Output of a DFT surrogate for possibly hypothetical materials (not simulated directly)

With ML-HSE, we obtain for trigonal LaBi3O9 (No. 162) an estimated band-gap energy of 2.07 eV.
Calculations on monoclinic CuGa2Cl8 (No. 14) with ML-HSE yield an estimated band-gap energy of 2.92 eV.
Calculations on monoclinic C24H22Mn3N28 (No. 5) with ML-HSE yield an estimated band-gap energy of 2.41 eV.
With ML-HSE, we obtain for monoclinic C18H12N2O2Pt (No. 14) an estimated band-gap energy of 2.63 eV.
With ML-G0W0 with spin-orbit coupling, we obtain for TlGaS2 (R-3m) an estimated band-gap energy of 1.13 eV.
With ML-HSE, we obtain for trigonal InVSbF6 (No. 143) an estimated band-gap energy of 2.70 eV.
With an ML model of an optimally tuned hybrid with spin-orbit coupling, we obtain for monoclinic Mg3Te2Se (No. 9) an estimated band-gap energy of 3.89 eV.
Calculations on orthorhombic Ti2IBrCl2 (No. 31) with ML-HSE yield an estimated band-gap energy of 2.66 eV.